These notes report only estimates from a machine-learned model of what the named methods would give, not calculations or measurements. Some random noise has been added.

What does ML-HSE06 give for the binding energy (positive if they attract) (between neutral defects) of a vacancy of Ge next to Cd on Si's site in zinc-blende SiGe (F-43m, an ordered alloy)? 2.0 eV.
In the case of N substituting for Si at the interface between amorphous Tb2O3 and Si(001) (remark: an idealized interface; a learned potential made the glass), the segregation energy (negative when the best interface site is more stable than a site inside the semiconductor) from ML-r²SCAN is about -2.8 eV.
Within the ML-r2SCAN+rVV10 approximation, the interfacial work of separation (both surfaces relaxed, impurity retained by the one that binds it more strongly) for W(110)/B-ended CuAl2-type Mo2B(001) with C at 11.4 atoms per nm² between film and substrate (remark: this method has passed no lab check, and failed one on pairs that react) takes the value about 3.72 J m-2.
Our ML-HSE06 estimate of the binding energy (neutral pair relative to its separate neutral parts, positive if bound) for a pair of adjacent defects in MoSe2 monolayer comprising an adsorbed Mn atom and substitutional Cd on the Mo site is about 2.6 eV.
The ML-HSE06 number for the E_b (neutral defects, positive = bound) of Sb on Ge's site next to Y on Ge's site in diamond-cubic Ge (Fd-3m) is 2.29 eV.
With ML-r²SCAN, the segregation energy (dopant energy at the best interface site minus that inside the semiconductor) for Te on a host lattice site located at the Si(110)/NbGe2 boundary (remark: an idealized interface) is -2.5 eV.
For reference, the ML-r2SCAN+rVV10 work of separation (relaxed, with the impurity staying on whichever surface gives the lower energy) for NiAl(110) on VSi-ended A15-type V3Si(001) with a sheet density of 9.2e14 B atoms per cm² between them (remark: this method has passed no lab check, and failed one on pairs that react) is 3.7 J m-2.
Next is an interface between Pt3In and Si(001) containing an extra Pd atom between lattice sites (remark: an idealized interface), where ML-r²SCAN puts the minimum segregation energy (interface minus semiconductor interior, at the most favourable site) at about -1.2 eV.
ML-HSE06 | the H(i)-Mn(i) associate in o-HfO2 (Pca21) | binding energy Eb for neutral defects (positive if bound) | 0.9 eV
The ML-HSE06 prediction for the binding energy (positive if they attract) (between neutral defects) of S on C's site next to interstitial vanadium in C (Fd-3m) is 1.4 eV.
Note on the Zr5Ge3/SiGe(001) heterointerface hosting the Be-on-Si substitution (remark: an idealized interface): interface segregation energy (lowest-energy interface site minus semiconductor bulk site) with ML-r²SCAN is -1.16 eV.
Our ML-r2SCAN+rVV10 estimate of the film-substrate work of separation (including relaxation, with the impurity remaining on the surface where it is more stable) for a film of Re(0001) on ZrO2(-111) (baddeleyite type) with 0.79 ML of O at the interface (remark: this method failed a lab check: a work of adhesion's change between two substrates) is 0.6 J m-2.
The short answer is that the ML-HSE06 interstitial detachment energy (cost of moving the added interstitial far from the cluster, all species neutral) for a single S interstitial held at a dopant-vacancy complex of composition Mg3V in diamond cubic Si is about 5.1 eV.
